YZr14Nb7H45 (yttrium zirconium niobium hydride) (I4/mmm); ML-r²SCAN; formation energy: -0.53 eV per atom
Zn3Cu2NiO6 (zinc copper nickel oxide) (R-3m); ML-r2SCAN+U; formation energy: -1.23 eV per atom
B4Hf2N3Sc3 (R-3m); ML-r²SCAN; formation energy: -1.56 eV per atom
intermetallic Mg2Zn3Ga (Fmmm); ML-r²SCAN; formation energy: -0.10 eV per atom
intermetallic Ta2RuCo9 (P4/mmm); ML-r²SCAN; formation energy: 0.01 eV per atom
CaHo2Se2Te2 (P2/m); ML-r2SCAN+rVV10; formation energy: -1.98 eV per atom
K2ScInW4O16 (P21/c); ML-r2SCAN+rVV10; formation energy: -2.51 eV per atom
SrCuSi (strontium copper silicide) (Immm); ML-r²SCAN; formation energy: -0.36 eV per atom